Machine-learning estimates, not calculations

polar orthorhombic HfO2, one La atom in place of a host Hf atom paired with substitutional Na on the Hf site at nearest-neighbour distance; ML-predicted HSE06; neutral-state association energy 0.85 eV